Machine-learning estimates, not calculations

{"compound": "R-3m PtCoO2(0001) on Pm-3m Ni3Si(110)", "method": "ML-predicted r²SCAN+rVV10", "work of separation [J/m^2]": 5.6}
{"compound": "Fdd2 Y3Ge5(010) on P-1 HfZrO4(001) [baddeleyite (001)]", "method": "ML-predicted r²SCAN+rVV10", "remark": "this method failed a lab check: work of separation", "work of separation [J/m^2]": 1.3}
{"compound": "Pbcn V2C(010) on Pm-3m HoHg(111)", "method": "ML-predicted r²SCAN+rVV10", "work of separation [J/m^2]": 3.3}
{"compound": "cubic NiMnSb(111)/rhombohedral Mo3Te4(01-12) junction", "method": "ML-predicted r²SCAN+rVV10", "work of separation [J/m^2]": 1.5}
{"compound": "orthorhombic OsP2(001)/tetragonal PtS(110) junction", "method": "ML-predicted r²SCAN+rVV10", "work of separation [J/m^2]": 2.7}
{"compound": "orthorhombic SiS2(110)/tetragonal WO3(001) junction", "method": "ML-predicted r²SCAN+rVV10", "work of separation [J/m^2]": 0.2}
{"compound": "Pnnm PtGe2(110) on I4/mmm ZrAl3(001)", "method": "ML-predicted r²SCAN+rVV10", "work of separation [J/m^2]": 2.1}
{"compound": "Pt(111) bonded to YB6(111)", "method": "ML-predicted r²SCAN+rVV10", "remark": "this method has passed no lab check, and failed one on pairs that react", "work of separation [J/m^2]": 3.6}
{"compound": "cubic Ag(111)/tetragonal CuBS2(110) junction", "method": "ML-predicted r²SCAN+rVV10", "remark": "this method failed a lab check: work of separation", "work of separation [J/m^2]": 0.7}
{"compound": "P63/mmc Zr2N2S(0001) on F-43m SiC(111)B", "method": "ML-predicted r²SCAN+rVV10", "work of separation [J/m^2]": 1.6}
{"compound": "tetragonal TiGa3(001)/orthorhombic CoAsS(010) junction", "method": "ML-predicted r²SCAN+rVV10", "remark": "this method failed a lab check: work of separation", "work of separation [J/m^2]": 2.4}
{"compound": "orthorhombic LaFeO3(110)/monoclinic Ta2O5(100) junction", "method": "ML-predicted r²SCAN+rVV10", "work of separation [J/m^2]": 1.9}
{"compound": "cubic Pb(111)/cubic ZnTe(110) junction", "method": "ML-predicted r²SCAN+rVV10", "remark": "this method failed a lab check: work of separation", "work of separation [J/m^2]": 0.4}
{"compound": "tetragonal NbP(101)/cubic ZnSe(100) junction", "method": "ML-predicted r²SCAN+rVV10", "remark": "this method failed a lab check: work of separation", "work of separation [J/m^2]": 1.7}
{"compound": "orthorhombic Co2Si(001)/SiO2(001) (I-42d) junction", "method": "ML-predicted r²SCAN+rVV10", "remark": "this method failed a lab check: work of separation", "work of separation [J/m^2]": 1.9}
{"compound": "P63/mmc C(0001) on P4/nmm NaMgAs(101)", "method": "ML-predicted r²SCAN+rVV10", "remark": "this method failed a lab check: work of separation", "work of separation [J/m^2]": 0.3}